Estimates for ideal, clean interfaces

compound; theory; remark; result
orthorhombic ScSi(001)/bcc Ra(110); ML-predicted r²SCAN+rVV10; -; work of interfacial separation 1.2 J/m²
cubic Si(100)/tetragonal Ba₂PbO₄(001); ML-predicted r²SCAN+rVV10; -; work of interfacial separation 2.4 J/m²
Pt(001) on TaB(101) (CrB structure); ML-predicted r²SCAN+rVV10; this method has passed no lab check, and failed one on pairs that react; work of separation (WoS) 4.8 J/m²
trigonal Ti₂O(0001)/trigonal CaMg₂As₂(0001); ML-predicted r²SCAN+rVV10; this method failed a lab check: work of separation; work of interfacial separation 1.7 J/m²